Machine-learning estimates (not calculations).

[ML-r²SCAN] hexagonal Zr-Mo-Sr compound ZrMoSr2 (11-22) surface (P63/mmc): vacuum work function = 2.68 eV
[ML-r²SCAN] cubic Li-Sn-Rh compound Li3SnRh (Pm-3m), v_Li[0] defect, under lithium-rich conditions: formation energy E_f = 0.90 eV
[ML-r²SCAN] Zr5Te4 contact on GaP(110): areal energy density of the interface = 0.38 J/m²
[ML-r2SCAN+rVV10 with HSE06 band edges] Pm-3m LaZn(110) on Pca21 ZrO2(110) (remark: this method failed a lab check): Schottky barrier to the conduction band = 0.95 eV
[ML-r²SCAN] ZrRhCuSi2 (I-4m2): estimated band gap = 0.00 eV
[ML-r2SCAN+rVV10 with HSE06 band edges] TiAl(101)–InTaO4(010) interface: Schottky barrier to the conduction band = 1.09 eV
[ML-r2SCAN and HSE06] orthorhombic yttrium chromium selenide YCrSe3 (Pnma): low-frequency dielectric constant = 19.8
[ML-r2SCAN+rVV10] Na2HPdBr7F (R3m): average electron effective mass = 1.07 m0